Estimated by a model fitted to DFT

P4/nmm ZrS(001) on Pm-3m TaIr3(100)
functional: estimated r2SCAN+rVV10
ideal work of separation (W<sub>sep</sub>): 2.39 J m⁻²